Surrogate-model predictions

ML-r²SCAN+rVV10 run on Po(100)/TiIr3(100) interface finished: ideal work of separation = 2.6 J/m^2
ML-r²SCAN+rVV10 run on Os(0001)/SiO2(101) [I-42d] interface (remark: this method failed a lab check: work of separation) finished: ideal work of separation = 2.2 J/m^2
ML-r²SCAN+rVV10 run on ZrSiS(001)/Au(111) interface finished: ideal work of separation = 0.8 J/m^2
ML-r²SCAN+rVV10 run on Zr(0001)/Ta2Si(101) interface (remark: this method has passed no lab check, and failed one on pairs that react) finished: ideal work of separation = 4.1 J/m^2
ML-r²SCAN+rVV10 run on Tl(0001)/rutile-type GeO2(100) interface (remark: this method failed a lab check: a work of adhesion's change between two substrates) finished: ideal work of separation = 0.6 J/m^2
ML-r²SCAN+rVV10 run on Pm-3m ScRh3(111) on Fd-3m Si(110) (remark: this method failed a lab check: work of separation) finished: ideal work of separation = 3.9 J/m^2
ML-r²SCAN+rVV10 run on TiAl3(101)/BaSiO3(001) interface (remark: this method failed a lab check: work of separation) finished: ideal work of separation = 1.3 J/m^2
ML-r²SCAN+rVV10 run on Im-3m Fe(110) on R-3c Al2O3(0001) (remark: this method failed a lab check: work of separation) finished: ideal work of separation = 1.5 J/m^2
ML-r²SCAN+rVV10 run on TlCl(110)/LaCrO3(100) interface finished: ideal work of separation = 0.8 J/m^2
ML-r²SCAN+rVV10 run on In4Se3(100)/LiF(100) interface finished: ideal work of separation = 0.3 J/m^2
ML-r²SCAN+rVV10 run on FeCo(110)/LaLuO3(100) interface (remark: this method failed a lab check: work of separation) finished: ideal work of separation = 1.7 J/m^2
ML-r²SCAN+rVV10 run on BaCu4S3(010)/AgScSe2(10-10) interface finished: ideal work of separation = 0.5 J/m^2
ML-r²SCAN+rVV10 run on Co2MnSn(100)/LaB6(111) interface finished: ideal work of separation = 3.1 J/m^2
ML-r²SCAN+rVV10 run on HfB2(10-11)/CuInSe2(101) interface (remark: this method failed a lab check: work of separation) finished: ideal work of separation = 1.6 J/m^2
ML-r²SCAN+rVV10 run on Pm-3m TiRu(110) on R-3m Bi(0001) finished: ideal work of separation = 1.9 J/m^2
ML-r²SCAN+rVV10 run on PbF2(111)/BaMg2P2(0001) interface finished: ideal work of separation = 1.4 J/m^2